Q: What does ML-r²SCAN give for Er2 Mg3 Sn1 Zn6 (space group Pm$\bar{3}$m)?
A: The intrinsic resistivity at 300 K is 17 μΩ·cm.

Task: estimate the ML-r²SCAN result for Bi4 Pd1 (space group Im$\bar{3}$m).
Answer: intrinsic resistivity at 300 K 42 μΩ·cm

Task: estimate the ML-PBEsol + spin-orbit coupling result for Ba1 Sb1 Zr1 (space group Pcca).
Answer: intrinsic resistivity at 300 K 92 μΩ·cm

Task: estimate the ML-r²SCAN result for CaNiBC (space group P4/nmm).
Answer: intrinsic resistivity at 300 K 19 μΩ·cm

Q: What does ML-GGA-PBEsol give for C1 V1 Zn1 (space group P$\bar{3}$m1)?
A: The intrinsic resistivity at 300 K is 27 μΩ·cm.

Q: What does ML-PBEsol + spin-orbit coupling give for Ge3 Ru1 Te1 (space group I4mm)?
A: The intrinsic resistivity at 300 K is 44 μΩ·cm.

Task: estimate the ML-PBEsol + spin-orbit coupling result for Al1 Ni1 Ru1 Sc1 (space group F$\bar{4}$3m).
Answer: intrinsic resistivity at 300 K 16 μΩ·cm

Task: estimate the ML-r²SCAN result for Ba3 Mg4 Pb7 (space group P6$_3$/mmc).
Answer: intrinsic resistivity at 300 K 91 μΩ·cm

Q: What does ML-GGA-PBEsol give for ordered Zr$_{0.5}$Ti$_{0.5}$N (space group P4/m)?
A: The intrinsic resistivity at 300 K is 23 μΩ·cm.

Q: What does ML-r²SCAN give for Pd3 Sn7 Tm2 Y1 (space group Fm$\bar{3}$m)?
A: The intrinsic resistivity at 300 K is 54 μΩ·cm.

Task: estimate the ML-r²SCAN result for Fe6 La3 Tl2 Zn10 (space group R$\bar{3}$m).
Answer: intrinsic resistivity at 300 K 89 μΩ·cm

Task: estimate the ML-r²SCAN result for Cd1 S1 Zr3 (space group Pnma).
Answer: intrinsic resistivity at 300 K 84 μΩ·cm

Q: What does ML-r²SCAN give for Cu1 Sb2 Tb1 (space group P4/nmm)?
A: The intrinsic resistivity at 300 K is 21 μΩ·cm.

Q: What does ML-PBEsol + spin-orbit coupling give for B1 Sn2 Sr1 (space group Cmcm)?
A: The intrinsic resistivity at 300 K is 29 μΩ·cm.

Q: What does ML-r²SCAN give for P1 Sc2 Se1 (space group R$\bar{3}$m)?
A: The intrinsic resistivity at 300 K is 18 μΩ·cm.

Q: What does ML-r²SCAN give for TiHfN2 (space group P4/mmm)?
A: The intrinsic resistivity at 300 K is 20 μΩ·cm.

Task: estimate the ML-r²SCAN result for ordered AgGa$_{1.5}$Al$_{1.5}$ (space group C2/m).
Answer: intrinsic resistivity at 300 K 11 μΩ·cm

Task: estimate the ML-PBEsol + spin-orbit coupling result for Ca3Ir4Si4 (space group I-43m).
Answer: intrinsic resistivity at 300 K 153 μΩ·cm

Q: What does ML-r²SCAN give for CaNi2Au2Si (space group Cmmm)?
A: The intrinsic resistivity at 300 K is 16 μΩ·cm.

Q: What does ML-r²SCAN give for Bi2 Ni1 Sc6 (space group P$\bar{6}$2m)?
A: The intrinsic resistivity at 300 K is 92 μΩ·cm.

Q: What does ML-r²SCAN give for B10 Cr4 Ti1 (space group P$\bar{6}$m2)?
A: The intrinsic resistivity at 300 K is 20 μΩ·cm.

Q: What does ML-PBEsol + spin-orbit coupling give for Al2 Sc2 Zr1 (space group Cmcm)?
A: The intrinsic resistivity at 300 K is 57 μΩ·cm.

Q: What does ML-r²SCAN give for Ni2GaSb3 (space group P-4m2)?
A: The intrinsic resistivity at 300 K is 16 μΩ·cm.

Task: estimate the ML-GGA-PBEsol result for Ag1 Ga1 In1 (space group P4/nmm).
Answer: intrinsic resistivity at 300 K 12 μΩ·cm